Estimates for ideal, clean interfaces

Crystal	Method	Remark	Work of separation [J/m²]
Sr(111) in contact with Mo2C(101)	ML-r2SCAN+rVV10	this method has passed no lab check, and failed one on pairs that react	2.2
P21/m Pt6Si5(001) on P42/mnm Ti2N(110)	ML-r2SCAN+rVV10	-	4.6